{"formula": "Ge3H5CdNO2S", "sg": "P212121", "xc": "ML-r2SCAN+rVV10", "mean electron effective mass [m_e]": 0.45}
{"formula": "Sb(0001) in contact with MoC(101̄1)", "xc": "ML-r2SCAN+rVV10", "remark": "this method failed a lab check", "work of separation [J/m²]": 1.44}
{"formula": "hexagonal KTlSc₂Te₄", "sg": "P6̄m2", "xc": "ML-DFT (r2SCAN)", "hole mass [m_e]": 0.40}
{"formula": "monoclinic AlRhS₃", "sg": "P2₁/m", "xc": "ML-r2SCAN+rVV10", "mean electron effective mass [m_e]": 1.01}
{"formula": "orthorhombic Cd₃Te", "sg": "Cmcm", "xc": "ML-r2SCAN+rVV10", "shear modulus [GPa]": 14.4}
{"formula": "interface of Al₀.₅Ga₀.₅N with Mg₀.₁₂₅Cd₀.₁₂₅Zn₀.₇₅O on a (0001) GaN substrate", "xc": "ML-HSE06 + spin-orbit coupling", "remark": "this method failed a lab check", "hole barrier from the first layer into the second [eV]": -0.36}
{"formula": "monoclinic Cu₃CaRh₂Te₆", "sg": "C2/m", "xc": "ML-DFT (r2SCAN)", "formation energy [eV/atom]": -0.44}
{"formula": "orthorhombic Ba₂PtS₃", "sg": "Immm", "case": "(110) slab", "xc": "ML-r2SCAN+rVV10", "surface energy [J/m2]": 0.62}
{"formula": "tetragonal LaRu₂As₂", "sg": "I4/mmm", "xc": "ML-DFT (r2SCAN)", "plasma frequency [eV]": 4.06}
{"formula": "trigonal Zn₃Ge₃N₄", "sg": "P3̄m1", "xc": "ML-DFT (r2SCAN)", "formation energy [eV/atom]": 0.02}
{"formula": "In0.8125Al0.1875As/In0.3125Ga0.6875P on InP(001)", "xc": "ML-HSE06 + spin-orbit coupling", "remark": "this method failed a lab check", "hole barrier from the first layer into the second [eV]": 0.15}
{"formula": "bilayer Nb2O5", "xc": "ML-r2SCAN+rVV10", "remark": "this method failed a lab check", "work of separation [J/m²]": 0.435}
{"formula": "tetragonal MgPt₅Ge", "sg": "P4/mmm", "case": "(001) slab", "xc": "ML-DFT (r2SCAN)", "work function [eV]": 5.06}
{"formula": "monoclinic GdTi₂CO₈", "sg": "C2/c", "xc": "ML-DFT (r2SCAN)", "mean electron effective mass [m_e]": 6.4}
{"formula": "Al₀.₅₄Hf₀.₂₄Zr₀.₂₂O₁.₂₃₇N₀.₃₂₉ glass", "xc": "ML-DFT (r2SCAN)", "remark": "a learned potential made the glass", "static dielectric constant": 15.7}
{"formula": "orthorhombic Mo₂RuB₂", "sg": "Pnnm", "case": "(001) slab", "xc": "ML-DFT (PBEsol)", "work function [eV]": 4.72}
{"formula": "CuRbF3", "sg": "C2221", "xc": "ML-DFT (r2SCAN)", "remark": "without LO-TO splitting", "highest zone-center phonon frequency [cm-1]": 508}
{"formula": "monoclinic ordered BeSiSb₀.₅P₁.₅", "sg": "C2", "xc": "ML-DD-RSH-CAM with spin-orbit coupling", "estimated band gap [eV]": 1.32}
{"formula": "interface of In₀.₈₇₅Ga₀.₁₂₅As₀.₁₂₅P₀.₈₇₅ with In₀.₁₈₇₅Al₀.₈₁₂₅As₀.₅P₀.₅ on a (001) In₀.₅Al₀.₅As substrate", "xc": "ML-HSE06 + spin-orbit coupling", "remark": "this method failed a lab check", "electron barrier from the first layer into the second [eV]": 0.30}
{"formula": "Ta2Te14C8N14O21", "sg": "Cm", "xc": "ML-r2SCAN+rVV10", "formation energy [eV/atom]": -0.58}
{"formula": "Ni3Ge on ZnO(0001)", "xc": "ML-DFT (r2SCAN)", "interface energy [J/m²]": 1.56}
{"formula": "monoclinic CsCoHP₃O₁₀", "sg": "C2", "xc": "ML-r2SCAN+U", "hole mass [m_e]": 6.4}
{"formula": "monoclinic RbAgTl₂I₄", "sg": "P2/m", "xc": "ML-r2SCAN+rVV10", "hole mass [m_e]": 0.91}
{"formula": "Sr3SiO5", "sg": "R3m", "xc": "ML-r2SCAN, quasi-harmonic to first order", "mean linear thermal expansion at 300 K by r2SCAN [10⁻⁶/K]": 9.7}
{"formula": "Sr6ScAl(BO3)6", "sg": "R-3", "xc": "ML-DFT (r2SCAN)", "static dielectric constant": 10.1}
{"formula": "monoclinic Sr₂YPuS₄", "sg": "P2/m", "xc": "ML-DFT (r2SCAN)", "plasma frequency [eV]": 1.48}
{"formula": "film of Ar(110) on Lu₂Sn₂O₇(110)", "xc": "ML-r2SCAN+rVV10", "remark": "this method failed a lab check", "work of separation [J/m²]": 0.15}
{"formula": "tetragonal V₅CrGa₂", "sg": "I4/mmm", "xc": "ML-DFT (r2SCAN)", "estimated band gap [eV]": 0.00}
{"formula": "tetragonal Ni₃Pt₄Au", "sg": "I4/mmm", "case": "(213) slab", "xc": "ML-DFT-LDA", "work function [eV]": 5.33}
{"formula": "CdSn2Cl6", "sg": "Pmn21", "xc": "ML-DD-r2SCANH with spin-orbit coupling", "estimated band gap [eV]": 4.62}
{"formula": "orthorhombic Cs₂ZnBr₄", "sg": "Pnma", "xc": "ML-DFT (r2SCAN)", "formation energy [eV/atom]": -1.68}
{"formula": "monoclinic ordered K₀.₁₂₅Na₀.₈₇₅LaSO", "sg": "C2", "case": "(102) slab", "xc": "ML-r2SCAN+rVV10", "ionization energy [eV]": 4.30}